Approximate values from a learned model for materials that may not exist (not calculations).

At the ML-r²SCAN level, SrLa₃Zn₂ (P4/mmm, tetragonal) shows a predicted bandgap of 0.0 eV.
At the ML-r2SCAN+rVV10 level, Sn₂MoO₅ (P3m1, trigonal) shows a predicted bandgap of 1.9 eV.
According to ML-r2SCAN+rVV10, Rb5Na4Nb2AuSe10 (P3m1) has a predicted bandgap of 1.6 eV.
According to ML-r2SCAN+rVV10, MgCO₃·5H₂O (P1̄, triclinic) has a predicted bandgap of 5.4 eV.
According to ML-r2SCANh, K2NaPuO5 (Immm) has a predicted bandgap of 2.9 eV.
At the ML-r2SCANh level, Sr2ZrGeO6 (Pnma) shows a predicted bandgap of 5.5 eV.
According to ML-r2SCAN+rVV10, Rh₂Zr₄Nb₁₃ (C2/m, monoclinic) has a predicted bandgap of 0.0 eV.
According to ML-r²SCAN, MoPdAg₂ (P2₁/m, monoclinic) has a predicted bandgap of 0.0 eV.
According to ML-r2SCAN+U+rVV10, NiONF (C2) has a predicted bandgap of 1.8 eV.
According to ML-r²SCAN, CsGdBeF₆ (P1̄, triclinic) has a predicted bandgap of 6.1 eV.
According to ML-r²SCAN, NaGaTe₂ (Pmc2₁, orthorhombic) has a predicted bandgap of 0.7 eV.
At the ML-r2SCAN+U level, LaCuNb₂O₇F (Pbam, orthorhombic) shows a predicted bandgap of 2.0 eV.
At the ML-r²SCAN level, Cs₄SiSnTeSeS₄ (C2/m, monoclinic) shows a predicted bandgap of 2.3 eV.
According to ML-r²SCAN, LiTcGe (P63/mmc) has a predicted bandgap of 0.0 eV.
At the ML-r2SCANh level, Rb₂₁In₂HBr₁₂F₁₂ (R3m, rhombohedral) shows a predicted bandgap of 3.6 eV.
According to ML-MS2, Y₂Pt₂Al (P4/mbm, tetragonal) has a predicted bandgap of 0.0 eV.